Rough figures, taken from calculations and perturbed at random

crystal; space group; case; theory; remark; result
monoclinic HfO2; P21/c; migration of the helium interstitial, net charge 0; approximate r²SCAN; -; 2D migration barrier in the (1 0 0) plane 1.5 eV
anatase TiO2; I41/amd; migration of the nickel interstitial, doubly positive, unpaired electrons: 2; approximate r²SCAN; -; migration barrier in all three dimensions 0.35 eV
β-Ga2O3; C2/m; migration of the tantalum interstitial, triply positive; approximate HSE06; In r2SCAN a form with the displaced host atom further from the guest, or the host further rearranged, lies up to 0.5 eV below the lowest compact form; migration energy along [0 0 1] 1.84 eV
bixbyite In2O3; Ia-3; migration of the molybdenum interstitial, triply positive, unpaired electrons: 3; approximate HSE06; At the lowest form or the saddle a carrier is only weakly bound, and spreads over much of the supercell; migration barrier in all three dimensions 2.28 eV
orthorhombic YF3; Pnma; migration of the tungsten interstitial, doubly positive, unpaired electrons: 2; approximate r²SCAN; -; migration energy along [0 1 0] 1.89 eV
bixbyite Y2O3; Ia-3; migration of the silicon interstitial, net charge 0; approximate HSE06; -; migration barrier in all three dimensions 1.58 eV
AlAs; F-43m; Ti migration by the interstitial mechanism, zinc-blende, charge +1, unpaired electrons: 3; approximate r²SCAN; -; migration barrier in all three dimensions 2.03 eV
diamond-cubic C; Fd-3m; migration of the titanium interstitial, net charge 0; approximate r²SCAN; -; migration barrier in all three dimensions 1.67 eV